Calculated results with some random noise added

* Al2O3 in R-3c, Al-site Be with an adjacent Al vacancy in the -4 charge state, corundum: approximate r2SCAN (remark: The guest and the vacancy have formal charges of one sign, so they may repel, and be kept together only by the definition) migration enthalpy (within the (0 0 1) plane) 2.08 eV
* monoclinic HfO2 in P21/c, first-neighbour pair formed by the Si-on-Hf substitution and the F_i defect: approximate HSE06 (remark: Si_Hf–F_i(+2) can rearrange into a lower defect; Si_Hf–F_i can rearrange into a lower defect; the host may rearrange around Si_Hf–F_i(+2); F_i(+1) can rearrange into a lower defect; F_i can rearrange into a lower defect) energy lowering upon pairing, Si_Hf(+1) + F_i(+1) → Si_Hf–F_i(+2) 0.24 eV
* monoclinic ZrO2, nitrogen on the oxygen site next to a scandium atom occupying a zirconium site: approximate HSE06 (remark: the host may rearrange around N_O(+3)) association energy for N_O(+3) + Sc_Zr(-1) → N_O–Sc_Zr(+2) 0.99 eV